ML-r2SCAN with HSE06 band edges predicts that MoRh3 deposited on 3C-SiC(110) (remark: this method failed a lab check) has a barrier height ΦBn of 0.72 eV.
ML-r2SCAN with HSE06 band edges gives Sc3RuC4 deposited on ZnTe(001) (remark: this method failed a lab check) a barrier height ΦBn of 0.78 eV.
ML-r2SCAN with HSE06 band edges predicts that VNi3 deposited on N-terminated diamond(100) (remark: this method failed a lab check) has a barrier height ΦBn of 3.33 eV.
ML-r2SCAN with HSE06 band edges predicts that In2N deposited on H-terminated diamond(111) (remark: this method failed a lab check) has a barrier height ΦBn of 4.73 eV.
ML-r2SCAN with HSE06 band edges predicts that V2B3 on InAlP2(001) (remark: this method failed a lab check) has a barrier height ΦBn of 1.09 eV.
ML-r2SCAN with HSE06 band edges predicts that Y on AlGaN2(10-10) (remark: this method failed a lab check) has a barrier height ΦBn of 1.60 eV.
ML-r2SCAN with HSE06 band edges gives HfGe deposited on β-Ga2O3(100) (remark: this method failed a lab check) a barrier height ΦBn of 0.12 eV.
ML-r2SCAN with HSE06 band edges predicts that Mo2B on ZnO(000-1) (remark: this method failed a lab check) has a barrier height ΦBn of -0.02 eV.
ML-r2SCAN with HSE06 band edges gives Pt7Cu on AlGaN2(10-10) (remark: this method failed a lab check) a barrier height ΦBn of 2.29 eV.
ML-r2SCAN with HSE06 band edges gives Zr2Cu deposited on ZnS(001) (remark: this method failed a lab check) a barrier height ΦBn of 0.96 eV.
ML-r2SCAN with HSE06 band edges gives AuSn deposited on AlGaN2(10-10) (remark: this method failed a lab check) a barrier height ΦBn of 1.88 eV.
ML-r2SCAN with HSE06 band edges gives HfZn2 deposited on diamond(110) (remark: this method failed a lab check) a barrier height ΦBn of 4.28 eV.
ML-r2SCAN with HSE06 band edges gives ScAu deposited on 6H-SiC(0001) (remark: this method failed a lab check) a barrier height ΦBn of 1.23 eV.
ML-r2SCAN with HSE06 band edges predicts that LaSe deposited on AlN(10-10) (remark: this method failed a lab check) has a barrier height ΦBn of 2.06 eV.
ML-r2SCAN with HSE06 band edges gives W2B deposited on 4H-SiC(000-1) (remark: this method failed a lab check) a barrier height ΦBn of 1.34 eV.
ML-r2SCAN with HSE06 band edges predicts that Ti3Pt5 on AlN(10-10) (remark: this method failed a lab check) has a barrier height ΦBn of 2.78 eV.
ML-r2SCAN with HSE06 band edges gives TaRh3 on O-terminated diamond(001) (remark: this method failed a lab check) a barrier height ΦBn of 3.25 eV.
ML-r2SCAN with HSE06 band edges gives Ru2B3 deposited on N-terminated diamond(100) (remark: this method failed a lab check) a barrier height ΦBn of 3.25 eV.
ML-r2SCAN with HSE06 band edges predicts that Mo3Ga deposited on InAs(110) (remark: this method failed a lab check) has a barrier height ΦBn of -0.47 eV.
ML-r2SCAN with HSE06 band edges predicts that Er2Pt on InAlAs2(001) (remark: this method failed a lab check; 4f levels left out) has a barrier height ΦBn of 0.20 eV.
ML-r2SCAN with HSE06 band edges gives NbB2 deposited on β-Ga2O3(001) (remark: this method failed a lab check) a barrier height ΦBn of 0.35 eV.
ML-r2SCAN with HSE06 band edges gives Ir2P deposited on Ge(100) (remark: this method failed a lab check) a barrier height ΦBn of 0.56 eV.
ML-r2SCAN with HSE06 band edges gives Zr3Si2 on BP(001) (remark: this method failed a lab check) a barrier height ΦBn of 0.93 eV.
ML-r2SCAN with HSE06 band edges gives ScNi on diamond(110) (remark: this method failed a lab check) a barrier height ΦBn of 4.30 eV.
ML-r2SCAN with HSE06 band edges gives LaCu2 deposited on AlN(0001) (remark: this method failed a lab check) a barrier height ΦBn of 2.55 eV.
ML-r2SCAN with HSE06 band edges predicts that LaPd5 deposited on 6H-SiC(0001) (remark: this method failed a lab check) has a barrier height ΦBn of 1.21 eV.
ML-r2SCAN with HSE06 band edges gives Ti2Cu3 deposited on AlGaN2(000-1) (remark: this method failed a lab check) a barrier height ΦBn of 1.49 eV.
ML-r2SCAN with HSE06 band edges gives YNi deposited on CdS(000-1) (remark: this method failed a lab check) a barrier height ΦBn of 0.00 eV.
ML-r2SCAN with HSE06 band edges gives YZn12 deposited on Si(111), with La segregation (remark: this method failed a lab check) a barrier height ΦBn of 0.36 eV.
ML-r2SCAN with HSE06 band edges predicts that AuGa2 deposited on Ge(111) (remark: this method failed a lab check) has a barrier height ΦBn of 0.69 eV.
ML-r2SCAN with HSE06 band edges predicts that PdSb deposited on O-terminated diamond(100) (remark: this method failed a lab check) has a barrier height ΦBn of 2.86 eV.
ML-r2SCAN with HSE06 band edges predicts that LuSi deposited on GaN(10-10) (remark: this method failed a lab check) has a barrier height ΦBn of 0.94 eV.